1. Pt₆ScSn (Fm-3m, cubic), neutral platinum vacancy, Pt-rich: ML-r2SCAN unrelaxed formation energy 1.27 eV
2. Al₆Au₁₆IrSc₄Sr (Pmma, orthorhombic), neutral aluminum vacancy, Al-rich: ML-r2SCAN unrelaxed formation energy 1.73 eV